Machine-learning estimates, not calculations

Mg on Si's site next to Zr on Si's site in beta-Si3N4 (P63/m) was studied in ML-predicted HSE06, where its E_b for neutral defects (positive means attraction) equals 0.55 eV.

Within surrogate HSE06, Ag on Y's site next to Hf on Y's site in cubic Y2O3 (Ia-3) is found to have an E_b for Ag(Y) (q = +1) + Hf(Y) (q = +1) ⇌ (Ag(Y)–Hf(Y)) (q = +2) (positive means attraction) of 0.02 eV.

Within ML-predicted HSE06, the complex formed by a substitutional Hf impurity at the Al site and a substitutional Fe impurity at the Al site in α-alumina (R-3c, No. 167) is found to have an E_b for E_F = E_v + E_g/2 (positive means attraction) of 0.81 eV.

Within surrogate HSE06, the complex formed by a substitutional Zr impurity at the Ga site and a substitutional Re impurity at the Ga site in monoclinic gallium oxide is found to have an E_b for neutral defects (positive means attraction) of 0.15 eV.

Within estimated HSE06, C on P's site next to interstitial Cu in zinc-blende GaP (F-43m) is found to have an E_b for C(P) (q = -1) + Cu(i) (q = +1) ⇌ (C(P)–Cu(i)) (q = 0) (positive means attraction) of 0.71 eV.

The complex formed by a substitutional vanadium atom and a substitutional B atom in cubic diamond (carbon) was studied in ML-predicted HSE06, where its E_b for B(C) (q = -1) + vanadium(C) (q = 0) ⇌ (B(C)–vanadium(C)) (q = -1) (positive means attraction) equals -0.41 eV.

The complex formed by the Li interstitial and the Li interstitial in alpha-quartz silica was studied in surrogate HSE06, where its E_b for E_F = E_v + E_g/2 (positive means attraction) equals -1.17 eV.

Within estimated HSE06, the complex formed by a Zr vacancy and a substitutional Y impurity at the Zr site in monoclinic zirconia is found to have an E_b for Y(Zr) (q = -1) + V(Zr) (q = 0) ⇌ (Y(Zr)–V(Zr)) (q = -1) (positive means attraction) of 0.34 eV.

The complex formed by the Na interstitial and a substitutional F impurity at the O site in anatase titanium dioxide was studied in surrogate HSE06, where its E_b for n-type limit, E_F = E_c (positive means attraction) equals -0.11 eV.

The complex formed by a substitutional Mn impurity at the Al site and a substitutional Mn impurity at the Al site in wurtzite aluminum nitride (P63mc, No. 186) was studied in ML-estimated HSE06, where its E_b for Mn(Al) (q = -1) + Mn(Al) (q = 0) ⇌ (Mn(Al)–Mn(Al)) (q = -1) (positive means attraction) equals 0.44 eV.

Within estimated HSE06, the complex formed by antisite Hf on the Zr sublattice and a substitutional B impurity at the Zr site in HZO (Pc, No. 7) (an ordered alloy) is found to have an E_b for B(Zr) (q = -3) + Hf(Zr) (q = 0) ⇌ (B(Zr)–Hf(Zr)) (q = -3) (positive means attraction) of 0.32 eV.

The complex formed by the H interstitial and a substitutional Sr impurity at the Ca site in alpha-calcium fluoride was studied in ML-predicted HSE06, where its E_b for Sr(Ca) (q = 0) + H(i) (q = -1) ⇌ (Sr(Ca)–H(i)) (q = -1) (positive means attraction) equals 0.16 eV.

Within ML-predicted HSE06, the complex formed by a native Si interstitial and a substitutional Ag atom in c-silicon is found to have an E_b for neutral defects (positive means attraction) of 3.09 eV.

The complex formed by a Hf vacancy and a substitutional Lu impurity at the Hf site in monoclinic hafnium oxide was studied in ML-estimated HSE06, where its E_b for E_F = E_v + E_g/2 (positive means attraction) equals -0.67 eV.

Within surrogate HSE06, the complex formed by a substitutional Sr impurity at the Sn site and a substitutional Si impurity at the O site in tetragonal tin monoxide is found to have an E_b for Si(O) (q = +4) + Sr(Sn) (q = 0) ⇌ (Si(O)–Sr(Sn)) (q = +4) (positive means attraction) of 0.56 eV.

Ba on In's site next to interstitial F in bixbyite In2O3 (Ia-3) was studied in surrogate HSE06, where its E_b for neutral defects (positive means attraction) equals 0.89 eV.

Within ML-predicted HSE06, the complex formed by the Cl interstitial and a substitutional Sc impurity at the Zn site in zinc-blende ZnSe (F-43m, No. 216) is found to have an E_b for Sc(Zn) (q = +1) + Cl(i) (q = 0) ⇌ (Sc(Zn)–Cl(i)) (q = +1) (positive means attraction) of 0.32 eV.

Within estimated HSE06, the complex formed by a substitutional Sr impurity at the Al site and a substitutional C impurity at the O site in rhombohedral lanthanum aluminate (R-3c, No. 167) is found to have an E_b for C(O) (q = +4) + Sr(Al) (q = -1) ⇌ (C(O)–Sr(Al)) (q = +3) (positive means attraction) of 1.93 eV.

Within estimated HSE06, Si on O's site next to interstitial Cu in α-quartz GeO2 (P3121) is found to have an E_b for neutral defects (positive means attraction) of 3.15 eV.

Within ML-HSE06, the complex formed by a substitutional Te impurity at the Si site and a substitutional In impurity at the Si site in 4H-silicon carbide is found to have an E_b for E_F = E_v + E_g/2 (positive means attraction) of 0.81 eV.

The complex formed by antisite Zn on the Ga sublattice and a substitutional Y impurity at the Ga site in IGZO (P2/m, No. 10) (an ordered alloy) was studied in surrogate HSE06, where its E_b for Y(Ga) (q = 0) + Zn(Ga) (q = 0) ⇌ (Y(Ga)–Zn(Ga)) (q = 0) (positive means attraction) equals 0.15 eV.

Fe on Zr's site next to Ta on Zr's site in ZrSiO4 (I41/amd) was studied in surrogate HSE06, where its E_b for neutral defects (positive means attraction) equals 4.11 eV.

Within ML-estimated HSE06, the complex formed by the Co interstitial and a substitutional Nb impurity at the B site in cubic boron arsenide is found to have an E_b for Nb(B) (q = 0) + Co(i) (q = 0) ⇌ (Nb(B)–Co(i)) (q = 0) (positive means attraction) of 0.58 eV.

The complex formed by a substitutional Si impurity at the Cd site and a substitutional As impurity at the Cd site in cubic cadmium telluride was studied in surrogate HSE06, where its E_b for As(Cd) (q = +1) + Si(Cd) (q = +2) ⇌ (As(Cd)–Si(Cd)) (q = +3) (positive means attraction) equals -0.24 eV.